Estimates from a network trained on simulations for possibly hypothetical materials (not simulated directly).

formula & symmetry & case & functional & result \\
\hline
NiMoAs$_2$ & P6$_3$/mmc, #194 & (0001) facet & ML-RPBE & RPBE ΔE$_{ads}$(*O) 0.53 eV \\
Mn$_2$CaLiSb$_2$ & P-3m1, #164 & (01-14) facet & ML-DFT-r2SCAN & ΔE_O* (r2SCAN) -1.04 eV \\